Estimated by a model fitted to DFT

CaO (100) on top of Li₂ZrF₆ (101̄0)
functional: ML-predicted r2SCAN+rVV10
separation work: 0.8 J/m2

Tm (101̄0) on top of TaP (101)
functional: ML-predicted r2SCAN+rVV10
separation work: 4 J/m2

Pd₃Sn (111) on top of TiSi₂ (010) (Fddd)
functional: ML-predicted r2SCAN+rVV10
separation work: 3.1 J/m2

ZrPtGe (001) on top of FePt (100)
functional: ML-predicted r2SCAN+rVV10
separation work: 3.8 J/m2

RuB₂ (100) on top of TiRe (100)
functional: ML-predicted r2SCAN+rVV10
separation work: 5 J/m2

Ru (0001) on top of NiF₂ (110)
functional: ML-predicted r2SCAN+rVV10
remark: this method failed a lab check: work of separation
separation work: 1 J/m2

In (110) on top of AgYTe₂ (001)
functional: ML-predicted r2SCAN+rVV10
remark: this method failed a lab check: work of separation
separation work: 0.5 J/m2

NdHg (110) on top of Cu₃Al (001)
functional: ML-predicted r2SCAN+rVV10
separation work: 2.3 J/m2